## La3SiGe4Pd2 (space group Pca21, No. 29)
ML-DFT (r2SCAN) results
vibrational free energy at 50 K: 25.0 meV atom⁻¹

## ZnCr2F8 (space group I-42m, No. 121)
ML-r2SCAN+U results
vibrational free energy at 50 K: 58.3 meV atom⁻¹

## NaCdAuTe2 (space group Pccm, No. 49)
ML-r2SCAN+rVV10 results
vibrational free energy at 50 K: 14.9 meV atom⁻¹

## BaCo3Cr4O12 (space group P1, No. 1)
ML-r2SCAN+U results
vibrational free energy at 50 K: 72.7 meV atom⁻¹

## Ag5(AsO4)Te (space group P4/nmm, No. 129)
ML-DFT (r2SCAN) results
vibrational free energy at 50 K: 40.8 meV atom⁻¹

## Na3Y(GeO3)3 (space group Ama2, No. 40)
ML-DFT (r2SCAN) results
vibrational free energy at 50 K: 65.6 meV atom⁻¹

## ordered Mg0.7Zn0.3Te0.8S0.2 (space group Cc, No. 9)
ML-r2SCAN+rVV10 results
vibrational free energy at 50 K: 29.8 meV atom⁻¹

## BaAg2Te2 (space group Pnma, No. 62)
ML-r2SCAN+rVV10 results
vibrational free energy at 50 K: 13.3 meV atom⁻¹

## Nd2Mn2O7 (space group Fd-3m, No. 227)
ML-r2SCAN+U results
vibrational free energy at 50 K: 66.1 meV atom⁻¹

## La4AsS3I3 (space group P63mc, No. 186)
ML-DFT (r2SCAN) results
vibrational free energy at 50 K: 22.8 meV atom⁻¹

## LaScPtO6 (space group P21/c)
ML-DFT (r2SCAN) results
vibrational free energy at 50 K: 62.6 meV atom⁻¹

## shandite Co3Sn2S2
ML-DFT (r2SCAN) results
vibrational free energy at 50 K: 38.4 meV atom⁻¹